InGaAs₂ (P4̄m2), Mg substituting for In by ML-HSE06 (remark: further charges may be stable) => acceptor ionization energy (-/0) 0.0 eV
Cd2SeCl6 (R-3) by ML-HSE06 => predicted Eg 3.7 eV
Zr₅Ru (C2/m) by ML-r2SCAN => predicted Eg 0.0 eV
a-(ZnO)₀.₈₆₉(Nb₂O₅)₀.₀₄₇(GeO₂)₀.₀₈₄ by ML-r2SCAN+rVV10 (remark: a learned potential made the glass) => modulus of elasticity in tension 89 GPa
interface of GaN with In₀.₀₆₂₅Al₀.₈₇₅Ga₀.₀₆₂₅N on a (0001) InN substrate by ML-HSE06+SOC (remark: this method failed a lab check) => valence-band offset (GaN minus In₀.₀₆₂₅Al₀.₈₇₅Ga₀.₀₆₂₅N) 0.4 eV
Pd(001) on LiCl(110) (rock salt structure) by ML-r2SCAN+rVV10 (remark: this method failed a lab check) => reversible work per unit area to separate the interface into two free surfaces 0.8 J m⁻²
Gd2Ni2O5 (Pmma) by ML-r2SCAN+U and HSE06 => static k value 17
NiCuSi₂ (P3̄m1) by ML-r2SCAN => ħω_p 6.9 eV
AmNbO₄ (010) (P2/c) by ML-r2SCAN+rVV10 => γ_surf 0.9 J m⁻²
a-SiO₂/(Sc,Pr)Ox/a-HfO₂ (Sc:Pr = 75:25 in the interlayer) by ML-r2SCAN (remark: a learned potential made the glass; this method failed a lab check; the HfO2 is largely crystalline) => gate threshold voltage shift -0.27 V
V₆Ru₅Pt (C2/m) by ML-r2SCAN => predicted Eg 0.0 eV
Mg₅ZnO₆ (111) (C2/m), from the bulk band edges by ML-r2SCAN+U => E_vac − E_VBM 5.2 eV
Na4Pu2Se5 (Fddd) by ML-r2SCAN+U and HSE06 => static k value 13
BaMg₃HfN₄ (Cm) by ML-r2SCAN => predicted Eg 2.5 eV
Cs₂HgGeTe₄ (I4̄2m) by ML-r2SCAN => isotropic average of the lattice thermal conductivity tensor at 300 K without isotopic disorder (phonon Boltzmann equation, r2SCAN meta-GGA) 0.5 W/m-K
interface of GaAs with Al₀.₈₁₂₅Ga₀.₁₈₇₅As₀.₃₁₂₅P₀.₆₈₇₅ on a (110) GaAs substrate by ML-HSE06+SOC (remark: this method failed a lab check) => valence-band offset (GaAs minus Al₀.₈₁₂₅Ga₀.₁₈₇₅As₀.₃₁₂₅P₀.₆₈₇₅) 0.7 eV
Ge₃Ir₂S₃ (R3̄), H interstitial defect, at the defect's most favorable μ limit by ML-r2SCAN with HSE06 band edges (remark: further charges may be stable) => formation energy for EF in the middle of the band gap 1.5 eV
interface of AlAs₁₋ₓPₓ (x = 0.0625) with In₀.₂₅Al₀.₇₅As₀.₈₁₂₅P₀.₁₈₇₅ on a (001) GaAs₀.₉₃₇₅Sb₀.₀₆₂₅ substrate by ML-HSE06+SOC (remark: this method failed a lab check) => valence-band offset (AlAs₀.₉₃₇₅P₀.₀₆₂₅ minus In₀.₂₅Al₀.₇₅As₀.₈₁₂₅P₀.₁₈₇₅) -0.1 eV
KBe₄Te₄As₅ (Pnma) by ML-r2SCAN+rVV10 => isotropic average of the lattice thermal conductivity tensor at 300 K without isotopic disorder (phonon Boltzmann equation, r2SCAN meta-GGA) 1.7 W/m-K
TaV5Si2 (P1) by ML-r2SCAN => bulk modulus K 199 GPa
interface of Ge with Si₁₋ₓGeₓ (x = 0.21875) on a (001) Ge substrate by ML-HSE06+SOC (remark: this method failed a lab check) => valence-band offset (Ge minus Si₀.₇₈₁₂₅Ge₀.₂₁₈₇₅) 0.4 eV
Ba₄Ta₂WO₁₂ (R3̄m) by ML-r2SCAN => electronic part of the relative permittivity at the r²SCAN level 4.5
MoP₂S₂ (P6₃/mmc) by ML-r2SCAN+rVV10 => predicted Eg 0.8 eV
a-Si₃₇N₅₃O₁₀ (2.184 g/cc) by ML-r2SCAN (remark: a learned potential made the glass) => static dielectric constant ε0 6.8
a-HfO₂ with a LaAl overlayer by ML-r2SCAN (remark: a learned potential made the glass) => rigid work of separation 2.8 J m⁻²
hexagonal TaB₂ (101̄2) on top of trigonal Nd₂O₂Se (011̄1) by ML-r2SCAN+rVV10 (remark: this method failed a lab check) => work per unit area to separate the interface into two free surfaces 1.8 J m⁻²
La₂AgGa₂ (Pmm2) by ML-r2SCAN => predicted Eg 0.0 eV
V₅Cr₃Ge₆PC (101̄2) (P6₃/mmc) by an ML model of the study of adsorption in HSE06 (starting from r2SCAN's structures) => ΔE_ads(OH) at the HSE06 level -1.2 eV
Sr₄Co₃Ni (Pmm2) by ML-r2SCAN, from the Fermi surface => ⟨ωp⟩ 1.9 eV
In₃AlP₄ (P4̄3m), vanadium substituting for In by ML-r2SCAN with HSE06 band edges (remark: further charges may be stable) => charge-state transition level (0/+) referenced to the VBM 0.2 eV
Hg₄Te₃S (C2/c) by ML-HSE06 => E_f -0.2 eV/atom
a-SiO₂/(Gd,Y)Ox/a-HfO₂ (Gd:Y = 75:25 in the interlayer) by ML-r2SCAN (remark: a learned potential made the glass; this method failed a lab check; the HfO2 is largely crystalline) => gate threshold voltage shift -0.44 V